{"compound": "two-layer lutetium", "method": "ML-r2SCAN+rVV10", "remark": "this method failed a lab check", "work of adhesion [J m-2]": 0.368}
{"compound": "In₀.₆₈₇₅Ga₀.₃₁₂₅As₀.₅P₀.₅/Al₀.₆₈₇₅Ga₀.₃₁₂₅As interface grown on GaAs(110)", "method": "ML-HSE06 + spin-orbit coupling", "remark": "this method failed a lab check", "CBM of Al₀.₆₈₇₅Ga₀.₃₁₂₅As relative to In₀.₆₈₇₅Ga₀.₃₁₂₅As₀.₅P₀.₅ [eV]": 0.48}
{"compound": "β-Al₀.₇₅Ga₁.₂₅O₃/β-Al₀.₇₅In₀.₅Ga₀.₇₅O₃ interface grown on β-AlIn₀.₂₅Ga₀.₇₅O₃(010)", "method": "an ML model of a dielectric-dependent hybrid + spin-orbit coupling", "remark": "this method failed a lab check", "VBM of β-Al₀.₇₅Ga₁.₂₅O₃ relative to β-Al₀.₇₅In₀.₅Ga₀.₇₅O₃ [eV]": -0.04}
{"compound": "tetragonal AlIn₂NSr", "space_group": "P4/mmm", "method": "ML-r2SCAN+rVV10", "formation energy [eV atom⁻¹]": -0.50}
{"compound": "Sb(0001) coating on SrO(001)", "method": "ML-r2SCAN+rVV10", "remark": "this method failed a lab check", "interfacial work of separation [J m-2]": 0.35}
{"compound": "a-SiO₂/(Dy,Gd)Ox/a-HfO₂ (interlayer with Dy:Gd = 50:50 and 3.6×10¹⁴ cations cm⁻²)", "method": "ML-DFT-r2SCAN", "remark": "a learned potential made the glass; this method failed a lab check; the HfO2 is largely crystalline", "threshold voltage shift [V]": -0.416}
{"compound": "β-Al₀.₂₅In₀.₂₅Ga₁.₅O₃/β-AlIn₀.₂₅Ga₀.₇₅O₃ interface grown on β-Al₀.₅Ga₁.₅O₃(001)", "method": "an ML model of a dielectric-dependent hybrid + spin-orbit coupling", "remark": "this method failed a lab check", "CBM of β-AlIn₀.₂₅Ga₀.₇₅O₃ relative to β-Al₀.₂₅In₀.₂₅Ga₁.₅O₃ [eV]": 0.54}
{"compound": "tetragonal CuInSe₂(101) on a tetragonal BaSrTi₂O₆(100) [perovskite (110)] substrate", "method": "ML-r2SCAN+rVV10", "remark": "this method failed a lab check", "interfacial work of separation [J m-2]": 0.76}
{"compound": "Tl(0001) coating on CoO-terminated PtCoO₂(011̄1)", "method": "ML-r2SCAN+rVV10", "remark": "this method failed a lab check", "interfacial work of separation [J m-2]": 1.68}
{"compound": "GaAs0.6875Sb0.3125/InP on GaAs(110)", "method": "ML-HSE06 + spin-orbit coupling", "remark": "this method failed a lab check", "VBM of GaAs₀.₆₈₇₅Sb₀.₃₁₂₅ relative to InP [eV]": 0.70}
{"compound": "orthorhombic HTi₂(0 2 1) slab", "space_group": "C222", "method": "ML-DFT-PBEsol", "vacuum work function [eV]": 4.06}
{"compound": "LiHf6Mg3Ti4O5", "space_group": "C2/m", "method": "ML-DFT-r2SCAN", "formation energy [eV atom⁻¹]": -1.54}